Machine-learning estimates (not calculations).

Formula & Symmetry & Method & Remark & Highest zone-center phonon frequency [cm⁻¹] \\
\hline
CuMgPdF6 & P42nm & ML-r2SCAN meta-GGA & without LO-TO splitting & 529 \\
orthorhombic Pb2ErNaO6 & Pmn2_1 & ML-r2SCAN+rVV10 & without LO-TO splitting & 628 \\
cubic Cr4TiAgTe8 & F-43m & ML-r2SCAN meta-GGA & without LO-TO splitting & 252 \\
tetragonal AgNa2PS4 & I-42m & ML-r2SCAN meta-GGA & without LO-TO splitting & 518 \\